According to ML-r2SCAN with hybrid band edges, amorphous Ta₀.₈Nb₀.₂O₁.₅₂N₀.₆₅/single-layer MoS₂ (remark: a learned potential made the glass; this method failed a lab check) has a conduction-band offset ΔEc (Ta₀.₈Nb₀.₂O₁.₅₂N₀.₆₅ relative to MoS₂) of 0.50 eV. According to ML-r2SCAN meta-GGA, Sr₂AlSbO₆ (P2₁/c) has a hole mass of 1.97 m₀. According to an ML model of the study of a defect (r2SCAN+rVV10, against HSE06's band edges, with one trapped carrier's self-interaction removed), substitutional germanium on the tellurium site (Ge_Te) in ordered Mg₀.₂₅Cd₀.₇₅Te (Amm2) (remark: further charges may be stable) has an E_f(defect) at EF = (EV + EC)/2 for the most favorable chemical potentials of 2.12 eV. At the ML-r2SCAN meta-GGA level, Ba2Pd6InGa (R-3) shows a predicted energy band gap of 0.00 eV. According to ML-r2SCAN with HSE06 band edges, substitutional iron on the fluorine site (Fe_F) in strontium tin fluoride (SrSn₃F₁₂) (P-1) (remark: further charges may be stable) has a (+/0) thermodynamic transition level above the valence band edge of 2.53 eV. At the ML-HSE06 + spin-orbit coupling level, In0.4375Ga0.5625P/Ge0.9375Sn0.0625 on Ge(110) (remark: this method failed a lab check) shows a valence-band offset (In₀.₄₃₇₅Ga₀.₅₆₂₅P minus Ge₀.₉₃₇₅Sn₀.₀₆₂₅) of -1.16 eV. According to ML-r2SCAN meta-GGA, Rb4IrO4 (C2/m) (at 300 K) has an isotopically pure lattice thermal conductivity of 1.27 W/(m·K). At the ML-r2SCAN meta-GGA level, radium lithium yttrium fluoride (RaLiY₃F₁₂) (P-1) shows a hole mass of 14.0 m₀. According to ML-r2SCAN+rVV10, Na(110) on LiF(001) (rock salt structure) (remark: this method failed a lab check) has an interfacial work of separation of 0.19 J/m^2. According to ML-r2SCAN+rVV10 with HSE06 band edges, a film of Bi(0001) on LaAlO₃(10−14) has an n-type barrier height of 1.85 eV. At the ML-r2SCAN+rVV10 level, glassy tin gallium hafnium oxide (Ga/(Sn+Ga+Hf) = 0.16, Hf/(Sn+Ga+Hf) = 0.13) (remark: a learned potential made the glass) shows a formation energy per atom of -2.03 eV per atom. According to ML-r2SCAN meta-GGA, Rb₂₈HgSb₂Te₇P₁₄ (P2₁2₁2₁) (at 300 kelvin) has an isotopically pure lattice thermal conductivity of 0.283 W/(m·K). At the ML-r2SCAN+rVV10 level, a film of K(110) on Nb₂C(01−11) (remark: this method failed a lab check) shows an interfacial work of separation of 0.87 J/m^2. According to ML-r2SCAN meta-GGA, crystalline Mn₃Zr in contact with amorphous Al₂O₃ (remark: a learned potential made the glass) has an unrelaxed interfacial separation energy per unit area of 3.36 J/m^2. According to ML-HSE06 hybrid DFT, glassy SiMgON (25 at.% Si, 16.6 at.% Mg, 42 at.% O and 16.4 at.% N) (remark: a learned potential made the glass) has a predicted bandgap with tail states of 4.32 eV. At the ML-r2SCAN meta-GGA level, the Ni-Zn-Ti compound Ni₂ZnTi (P4₁32) shows a ΔHf of -0.38 eV per atom. At the ML model of a dielectric-dependent hybrid + spin-orbit coupling level, the β-AlGaO₃/β-AlIn₀.₅Ga₀.₅O₃ heterojunction on β-Al₁.₂₅In₀.₂₅Ga₀.₅O₃(010) (remark: this method failed a lab check) shows a valence-band offset (β-AlGaO₃ minus β-AlIn₀.₅Ga₀.₅O₃) of 0.00 eV. According to ML-r2SCAN meta-GGA, cadmium copper fluoride (Cd₂CuF₈) (C2/m) (remark: without LO-TO splitting) has a highest optical phonon frequency at Γ of 591 cm⁻¹. At the ML-r2SCAN meta-GGA level, CdTi in contact with amorphous ZrO₂ (remark: a learned potential made the glass; this method failed a lab check) shows a metal gate effective work function of 3.73 eV. At the ML model of the study of a defect (r2SCAN+rVV10, against HSE06's band edges) level, substitutional carbon on the antimony site (C_Sb) in SbAsS₃ (Pnma) (remark: further charges may be stable) shows an E_f(defect) at EF = (EV + EC)/2 for the most favorable chemical potentials of 2.12 eV. According to ML-r2SCAN+U, RbU₂O₅F (P4/mmm) has a hole mass of 25.6 m₀. At the ML-r2SCAN with HSE06's shift level, amorphous Al34Mo25Sn21W20 oxide (remark: a learned potential made the glass; this method failed a lab check) shows a predicted optical band gap Eg from the Tauc plot of 4.00 eV. At the ML-HSE06 hybrid DFT level, the (010) face of iron niobium oxide (FeNbO₄) (Pmma) (from the bulk band edges) shows a VBM depth below vacuum of 7.93 eV. At the ML-r2SCAN with HSE06 band edges level, La vacancy in LaSc3S6 (Cm) (in the growth that favours it most) (remark: further charges may be stable) shows a formation energy with the Fermi level at midgap of 1.43 eV. At the ML-r2SCAN+rVV10 level, the In(101)/single-layer SnS junction shows an unrelaxed separation energy per unit area of 0.50 J/m^2. According to ML-r2SCAN+rVV10, amorphous Ge41As23Te36 (remark: a learned potential made the glass) has an elastic modulus (E) of 31.8 GPa. At the ML-r2SCAN with HSE06 band edges level, substitutional calcium on the barium site (Ca_Ba) in α-BaCu₂Se₂ (at the defect's most favorable μ limit) (remark: further charges may be stable) shows a formation energy with the Fermi level at midgap of 0.33 eV. According to ML-r2SCAN meta-GGA, the Mg-Ag-Pd compound Mg₅Ag₆Pd₄ (P4/m) has a ΔHf of -0.35 eV per atom. At the ML-DFT (PBEsol) level, the (111) face of Mg-Cr-Be compound MgCrBe₄ (Pbam) shows a surface energy γ of 2.28 J/m^2. At the ML-HSE06 hybrid DFT level, the (01-11) surface of Ti2(CN2)N2 (P-3m1) (from the bulk band edges) shows a VBM depth below vacuum of 6.25 eV. According to ML-r2SCAN meta-GGA, hafnium boride (Hf₂B) (P-3m1) (remark: without LO-TO splitting) has a highest optical phonon frequency at Γ of 525 cm⁻¹. According to ML-r2SCAN+rVV10, the TaN(100)/single-layer arsenene junction has an unrelaxed separation energy per unit area of 2.26 J/m^2.